ML-DFT (r2SCAN) predicts that the Ta5Si3–GaN(10-10) interface has an interfacial energy of 1.93 J/m^2.
ML-hybrid DFT (HSE06) gives ThSe2Br2 in C2/m an estimated energy gap of 2.27 eV.
ML-r²SCAN+rVV10 predicts that Al12 Na12 O48 Se1 Te7 in R-3, no. 148 has a bulk elastic modulus of 104 GPa.
ML-DFT (r2SCAN) predicts that Sm2MgSiO6 in P21/c has an ε_inf of 3.99.
ML-RPBE gives a (11-20)-oriented surface of Pt1 Sn1 in P6_3/mmc, no. 194 a H adsorption energy (RPBE) of -0.21 eV.
ML-DFT (r2SCAN) gives a dilute Mn solute in lanthanum (La) in P6_3/mmc, no. 194 an E_sol relative to the pure solute element of 0.63 eV.
ML-r²SCAN+U and HSE06 predicts that Cr2GeO4 in Fddd has an ε_inf of 4.10.
ML-DFT (r2SCAN) predicts that Mo8 P1 Si15 in P4mm, no. 99 has a shear modulus G of 184 GPa.
ML-HSE06 + spin-orbit coupling predicts that the interface of InGaAs (In fraction 0.6875) with AlSb, pseudomorphic on GaSb(001) (remark: this method failed a lab check) has a band offset CBM(AlSb) − CBM(In0.6875Ga0.3125As) of 1.39 eV.
ML-r²SCAN+rVV10 gives Re(0001) on top of wurtzite-structured GaN(10−10) (remark: this method failed a lab check) an ideal work of separation (W_sep) of 2.47 J/m^2.
ML-DFT (r2SCAN) gives Au1 Ba2 Pd4 Sb3 in P-4m2, no. 115 an estimated energy gap of 0.00 eV.
ML-DFT (r2SCAN) gives amorphous Se88Y12 oxynitride with 14% N (remark: a learned potential made the glass) an estimated electronic band gap taking tail states into account of 2.66 eV.
ML-DFT (r2SCAN) gives Nb1 O6 Sr1 V1 in C2/c, no. 15 an ε_inf of 4.56.
ML-DFT (r2SCAN) gives B1 C3 Fe6 in Amm2, no. 38 an enthalpy of formation of 0.13 eV per atom.
ML-DFT (r2SCAN) predicts that a (102)-oriented surface of Os2 Sc1 Zr3 in Pmc2_1, no. 26 has a specific surface energy of 1.85 J/m^2.
ML-DFT (r2SCAN) gives LaIrPtAl5 in Imm2 an electrical resistivity at 300 K of 17.5 μΩ cm.
ML-DFT (r2SCAN) predicts that Br1 C1 Y3 in C2/m, no. 12 has a bulk elastic modulus of 60 GPa.
ML-DFT (r2SCAN) predicts that amorphous 31.7Ta2O5–50.7SiO2–9.2Y2O3–8.5TiO2 (mol%) (remark: a learned potential made the glass) has a formation energy per atom of -3.05 eV per atom.
ML-r²SCAN+rVV10 gives Os(0001) on SrO-ended SrTiO3(001) (cubic perovskite structure) (remark: this method failed a lab check) an ideal work of separation (W_sep) of 0.82 J/m^2.
ML-r²SCAN on a learned potential's paths gives Ge migration by the vacancy mechanism in NbGe2 in I41/amd (path: the easiest) a barrier height for migration of 0.30 eV.
ML-DFT (r2SCAN) predicts that Mg2MnRuN4 in P4/mmm has a bulk elastic modulus of 210 GPa.
ML-DFT (r2SCAN) gives Al31RhO48 in Cm a bulk elastic modulus of 231 GPa.
ML-DFT (r2SCAN) gives a (010)-oriented surface of Fe2 Si3 Y3 in Cmcm, no. 63 a specific surface energy of 1.04 J/m^2.
ML-DFT (r2SCAN) gives Li3Zn3SnAu8 in C2/m a shear modulus G of 21.2 GPa.
ML-r²SCAN with HSE06 band edges predicts that the YAs–GaN(0001) interface (remark: this method failed a lab check) has a ΦBn of 0.85 eV.
ML-DFT (r2SCAN) predicts that amorphous 48B2O3–43P2O5–9Li2O (mol%) (remark: a learned potential made the glass) has a static relative permittivity of 4.53.
ML-DFT (r2SCAN) gives a (100)-oriented surface of Au1 Si1 Ti1 in Pnma, no. 62 a workfunction of 3.33 eV.
ML-r²SCAN and r²SCAN+rVV10 gives Y2ThO4ClF in P-3m1 an ε_inf of 3.66.
ML-hybrid DFT (HSE06) predicts that Cd2InNbO6 in C2/m has an estimated energy gap of 3.57 eV.
ML-DFT (r2SCAN) gives a film of crystalline Ti3Tl on amorphous Al2O3 (remark: a learned potential made the glass) a work of adhesion Wad for rigid separation of 2.95 J/m^2.
ML-DFT (r2SCAN) predicts that a film of Sb on amorphous ZrO2, interfacial oxygen 4.5 nm⁻² (remark: a learned potential made the glass; this method failed a lab check) has an effective workfunction Φ_eff of 4.83 eV.
ML-DFT (r2SCAN) gives a dilute Ti solute in molybdenum (Mo) in Im-3m, no. 229 an E_sol relative to the pure solute element of -0.98 eV.